Estimated by a model fitted to DFT

{"compound": "Zn(0001) on Al-ended LiAlO2(101) (γ-LiAlO2 structure)", "method": "ML-predicted r²SCAN+rVV10", "remark": "this method failed a lab check: a work of adhesion's change between two substrates", "interfacial cleavage energy [J m⁻²]": 0.79}
{"compound": "film of cubic Nb3Te(110) on monoclinic NbSb2(001)", "method": "ML-predicted r²SCAN+rVV10", "work of separation (WoS) [J m⁻²]": 3.61}
{"compound": "film of tetragonal TaP(101) on tetragonal Pt2Si(112)", "method": "ML-predicted r²SCAN+rVV10", "work of separation (WoS) [J m⁻²]": 2.77}
{"compound": "film of rhombohedral Sr2NBr(10-14) on tetragonal CuAlTe2(110)", "method": "ML-predicted r²SCAN+rVV10", "work of separation (WoS) [J m⁻²]": 0.8}
{"compound": "film of rhombohedral NaHoS2(0001) on cubic Ca3BiN(110)", "method": "ML-predicted r²SCAN+rVV10", "work of separation (WoS) [J m⁻²]": 1.3}
{"compound": "Fm-3m ScAs(100) on Fm-3m Mg2Si(111)", "method": "ML-predicted r²SCAN+rVV10", "remark": "this method failed a lab check: work of separation", "work of separation (WoS) [J m⁻²]": 1.01}
{"compound": "Pm-3m TmAu(110) on I-42d SiO2(110)", "method": "ML-predicted r²SCAN+rVV10", "remark": "this method failed a lab check: work of separation", "work of separation (WoS) [J m⁻²]": 2.43}
{"compound": "film of cubic TaIr3(111) on cubic BaMoO3(111)", "method": "ML-predicted r²SCAN+rVV10", "work of separation (WoS) [J m⁻²]": 4.05}
{"compound": "film of cubic CoSi(111) on hexagonal ScB2(0001)", "method": "ML-predicted r²SCAN+rVV10", "work of separation (WoS) [J m⁻²]": 4.7}
{"compound": "film of tetragonal Gd2BiO2(001) on tetragonal SmSF(001)", "method": "ML-predicted r²SCAN+rVV10", "remark": "this method failed a lab check: work of separation", "work of separation (WoS) [J m⁻²]": 2.37}
{"compound": "film of cubic Th(111) on TiSi2(010) [Fddd]", "method": "ML-predicted r²SCAN+rVV10", "work of separation (WoS) [J m⁻²]": 2.7}
{"compound": "film of cubic ScAs(100) on trigonal Sb2Te(0001)", "method": "ML-predicted r²SCAN+rVV10", "work of separation (WoS) [J m⁻²]": 0.54}
{"compound": "film of trigonal Ge2As2Te5(0001) on cubic LiF(100)", "method": "ML-predicted r²SCAN+rVV10", "work of separation (WoS) [J m⁻²]": 0.23}
{"compound": "Pm-3m NbIr3(110) on I4/m Hf5Te4(100)", "method": "ML-predicted r²SCAN+rVV10", "work of separation (WoS) [J m⁻²]": 3.86}
{"compound": "film of orthorhombic NiB(010) on cubic VTc(111)", "method": "ML-predicted r²SCAN+rVV10", "work of separation (WoS) [J m⁻²]": 4.4}
{"compound": "film of W(111) [Im-3m] on cubic Co(110)", "method": "ML-predicted r²SCAN+rVV10", "work of separation (WoS) [J m⁻²]": 5.15}